Estimates for ideal, clean interfaces

hexagonal Ru2B3(10-12)/cubic Ca(111) stack
functional: ML-r²SCAN+rVV10
work of separation: 2.87 J/m²

Fm-3m Rh2P(111) on P63/mmc Na3As(0001)
functional: ML-r²SCAN+rVV10
remark: this method failed a lab check: work of separation
work of separation: 1.09 J/m²

cubic HfN(100)/cubic SnF3(100) stack
functional: ML-r²SCAN+rVV10
remark: this method failed a lab check: work of separation
work of separation: 1.49 J/m²

tetragonal Zr2Si(001)/tetragonal TiAl(101) stack
functional: ML-r²SCAN+rVV10
work of separation: 3.36 J/m²

I4/mcm Nb5Ge3(110) on R-3m Sr3P2O8(01-12)
functional: ML-r²SCAN+rVV10
remark: this method failed a lab check: work of separation
work of separation: 1.56 J/m²

tetragonal Ta3B2(110)/hexagonal Pm(0001) stack
functional: ML-r²SCAN+rVV10
work of separation: 3.54 J/m²

tetragonal Sn(101)/tetragonal XeF2(101) stack
functional: ML-r²SCAN+rVV10
remark: this method failed a lab check: work of separation
work of separation: 1.76 J/m²

In(101) coating on YPO4(100) (zircon structure)
functional: ML-r²SCAN+rVV10
remark: this method failed a lab check: a work of adhesion's change between two substrates
work of separation: 0.47 J/m²

cubic ZnS(110)/cubic Cu3TaS4(110) stack
functional: ML-r²SCAN+rVV10
work of separation: 0.8 J/m²

Pm-3m LiTl(110) on Fm-3m Ag(111)
functional: ML-r²SCAN+rVV10
work of separation: 1.53 J/m²

cubic Laves phase NdPt2(100)/fcc Rh(100) stack
functional: ML-r²SCAN+rVV10
work of separation: 4.11 J/m²

orthorhombic PtSi(011)/tetragonal CdAs2(110) stack
functional: ML-r²SCAN+rVV10
remark: this method failed a lab check: work of separation
work of separation: 1.18 J/m²